Approximate values from a learned model for materials that may not exist

[ML-r²SCAN+rVV10] glassy Si0.7Te0.16B0.07Mg0.07Ox (remark: a learned potential made the glass): density (d) = 2.87 g/cm^3